Properties predicted by machine learning:

[ML-DFT-r2SCAN] Al2Mg3Ca2 (C2/m): ρλ = 18 ×10⁻¹⁶ Ω m²